Properties predicted by machine learning for materials that may not exist (not first-principles results)

1. Fe1 Na1 O2 in P4_12_12, pair of Fe_Na and Na_Fe antisite defects, charge: 0: ML-r2SCAN+U swap energy ΔE_swap for two nearby atoms 2.19 eV
2. Pd1 Te4 Ti1 in P2/m: ML-HSE06 predicted band gap 0.00 eV
3. CdSSe (37.5% Se)/AlAsSb (93.75% Sb) interface grown on In0.6875Al0.3125As(001): ML-HSE06+SOC (remark: this method failed a lab check) VBO (CdS0.625Se0.375 − AlAs0.0625Sb0.9375) -1.55 eV
4. Cu3Au-type VIr3(111)/hexagonal CaIn2P2(0001): ML-r2SCAN+rVV10 (remark: this method failed a lab check) ideal work of separation (W_sep) 2.91 J m⁻²